According to ML-r2SCAN, Rh2CuSi3 (space group P-6) has an estimated E_gap of 0.00 eV.

At the ML-r2SCAN level, the Ta2Ru (112) surface (space group I4/mmm) shows a surface energy γ of 2.77 J/m².

According to ML-r2SCAN, SnSb2 (space group Pbam) has a shear modulus μ of 11.2 GPa.

According to ML-HSE06, Ge3O2Se (space group P-3m1) has a high-frequency dielectric constant of 8.0.

At the ML-r2SCAN+rVV10 level, the Tl2PtAs4Se6S2 (011) surface (space group P-1) shows an ionisation energy of 5.36 eV.

At the ML-r2SCAN level, Si in dilute solid solution in fcc Au shows an enthalpy of solution from the pure element of 0.98 eV.

At the ML-r2SCAN+rVV10 level, a neutral Vac(Ag) center in Ag2Na2TeSe3 (space group C2) (under silver-rich conditions) shows an E_form of 0.46 eV.

According to ML-r2SCAN+rVV10, Y2InAl2 (space group Cmmm) has an estimated E_gap of 0.00 eV.

At the ML-r2SCAN level, the (212) surface of NbGa6 (space group P4/nbm) shows a work function of 4.25 eV.

At the ML-r2SCAN level, TaAg3 (space group Pm-3m) shows a compression modulus of 137 GPa.

At the ML-r2SCAN+rVV10 level, Ga3NiGe4W3 (space group Cmcm) shows a shear modulus μ of 111 GPa.

According to ML-r2SCAN, LaMn2Al2C (space group P4/mmm) has a plasma energy ħω_p of 2.67 eV.

According to ML-r2SCAN with HSE06 band edges, a P(Si) center in CaZnGa2SiP4 (space group Cm) (remark: further charges may be stable) has a (+/0) level relative to the valence band maximum of 0.91 eV.

According to ML-r2SCAN, a neutral Vac(B) center in CuBS (space group R3m) (under boron-rich conditions) has an E_form of 1.65 eV.

At the ML-HSE06 level, CuNiP2O7 (space group P-1) shows an estimated E_gap of 3.94 eV.

At the ML-r2SCAN+rVV10 with HSE06 band edges level, Amm2 La4O4Se3(010) on P4/nmm BaZrN2(001) shows a valence band offset of La4O4Se3 with respect to BaZrN2 of -0.92 eV.